Estimates, from a fitted model

# ML-estimated volume per atom [Å³]; ML-estimated enthalpy of formation from the elements [eV/atom]; ML-estimated Young modulus [GPa]; ML-estimated shear modulus μ [gigapascals]
CsZn₄SbO₇ is 13.89 -1.8 109 40.5
VCu$_2$Se$_2$ClO$_8$ (P2$_1$, #4) is 14.11 -1.2 62 24.1
Ni3(SrSe)2 is 20.4 -1.0 79 30.1
TmVH$_4$NC$_6$O$_6$ is 11.39 -1.1 44.9 17.3
MgNiP$_2$O$_7$ (P2$_1$/c, #14) is 10.73 -2.5 153 62
AgBi$_5$O$_8$ (P-1, #2) is 16.63 -1.1 66 25.6
CsI2 is 49.3 -1.2 12.6 4.96
Hf$_3$Ru$_2$Pb$_5$O$_{15}$ is 13.40 -2.1 149 58
CuGa$_{0.05}$B$_{0.95}$H$_4$ClO$_4$ is 9.77 -1.4 56 21.5
La2Tb2B5F27 is 13.02 -3.7 60 23.4
GdPtAl (Pnma) is 19.77 -1.1 102 38.3
NaZnH4Cl3O2 is 15.24 -1.3 22.6 8.9
Sc$_2$S$_2$O is 16.62 -2.8 132 50
Sr$_3$In$_2$O$_5$Cl$_2$ is 17.02 -2.6 100 38.4
Ni$_3$Os$_2$CrO$_{10}$ is 10.07 -1.4 208 80
TbAlAu (Pnma, #62) is 20.6 -0.8 120 45.3
SrTb$_2$Se$_4$ is 27.1 -2.2 72 28.3
Cu$_3$ZrSi$_2$Se$_9$ is 22.9 -0.64 50 19.3
AlBTa is 12.27 -0.52 341 138
Br$_{12}$Cs$_4$HgTb$_2$ is 36.7 -2.0 20.3 7.9
CsHoCuS3 is 24.8 -1.6 56 22.4
PrNd$_2$ClO$_4$ is 17.27 -3.6 113 44.1
Ag3Ge5As6 is 21.8 -0.03 77 29.7
CdFe$_4$O$_6$ is 10.95 -1.5 146 53